ML-r2SCAN gives SrMg2O3(0 0 1) (C2/m) an ionisation energy of 3.0 eV.

ML-r2SCAN gives SbSi31O64(1 3 0) (C2) an ionisation energy of 6.0 eV.

ML-r2SCAN+rVV10 gives K3Sb(3 3 1) (Fm-3m) an ionisation energy of 2.3 eV.

ML-r2SCAN+rVV10 predicts that the (001) surface of NaBaVS4 (Pnma) has an ionisation energy of 5.2 eV.